* Bi6O12S (R-3): ML-r2SCAN mean vibrational frequency 300 cm-1
* PSn3Zr5 (P63/mcm): ML-r2SCAN mean vibrational frequency 167 cm-1